{"compound": "orthorhombic B₄CrRu", "space_group": "Pmmn, No. 59", "method": "ML-DFT-PBEsol", "phonon-limited resistivity at 300 K [μΩ cm]": 15.0}
{"compound": "tetragonal Ni₇Sn₂", "space_group": "P4/mbm, No. 127", "method": "ML-DFT-r2SCAN", "phonon-limited resistivity at 300 K [μΩ cm]": 26.9}